# Output of a DFT surrogate

ML-PBEsol with spin–orbit coupling run on Cu-W compound Cu3W in P4/mmm finished: electrical resistivity at 300 K = 8 μΩ cm
ML-DFT-r2SCAN run on amorphous SiO2/HfO2 with an oxide layer of 50% La and 50% Tl (remark: a learned potential made the glass; this method failed a lab check; the HfO2 is largely crystalline) finished: threshold voltage shift = -0.92 V